Values estimated by a neural network for materials that may not exist (not first-principles results):

ML-r2SCAN+rVV10 gives Fd-3m YNi2(111) on P4/mmm TiAlN2(001) [rock salt (100)] (remark: this method failed a lab check) a separation work of 2.60 J/m².
ML-r2SCAN+rVV10 with HSE06 band edges predicts that Ni (001)/rhombohedral perovskite-structured LaAlO$_{3}$ (11$\bar{2}$0) has an n-type Schottky barrier height of 1.64 eV.
ML-r2SCAN predicts that a neutral oxygen vacancy in Li$_{7}$V$_{12}$O$_{24}$ (space group Im$\bar{3}$m) (O-rich limit) has a defect formation energy of 5.02 eV.
ML-r2SCAN+rVV10 predicts that Cu6Sn5O16 (space group P-1) has an electron band mass of 4.9 m_e.
ML-r2SCAN gives VRh4Co4 (space group I4/mmm) a formation enthalpy of -0.09 eV per atom.
ML-r2SCAN+rVV10 gives CrPSe$_{3}$O (space group C2/m) (remark: without LO-TO splitting) an ω$_{max}$(Γ) of 845 1/cm.
ML-r2SCAN gives a neutral nitrogen vacancy in Hf$_{2}$ZrN (space group Immm) (N-rich limit) a defect formation energy of 4.36 eV.
ML-r2SCAN with HSE06 band edges predicts that a silver vacancy in SrAgP (space group P$\bar{6}$2m) (at the defect's most favorable μ limit) (remark: further charges may be stable) has a defect formation energy with E$_{F}$ halfway between the VBM and CBM of 0.22 eV.